ML-HSE gives monoclinic Pd3PbO8 (P2/m) an estimated band gap of 1.7 eV. ML-r²SCAN gives cubic Sr3Y2AlZn8In4 (Fm-3m) a formation energy per atom of -0.3 eV/atom. ML-r²SCAN+rVV10 with HSE06 band edges predicts that the VN(100)–monolayer PtSe2 interface (remark: this method failed a lab check) has an n-type barrier height of 0.5 eV. ML-r²SCAN gives a TiSi contact to SiGe(100) a γ_int of 1.5 J/m². ML-r²SCAN predicts that the monoclinic CaRhZn11(100) surface (C2/m) has a surface energy γ of 1.1 J/m². an ML model of a dielectric-dependent hybrid with spin–orbit coupling predicts that PbZr0.5Ti0.5O3/SrTiO3 on BiSc0.25In0.75O3(001) (remark: this method failed a lab check) has a conduction band offset ΔE_c (positive if lower in PbZr0.5Ti0.5O3) of -0.5 eV. ML-HSE predicts that monoclinic Cs2Cd3S6 (P2_1) has an estimated band gap of 2.7 eV. ML-RPBE gives the (100) surface of MgLaPO4 (Pnma) a RPBE adsorption energy of H of 0.6 eV.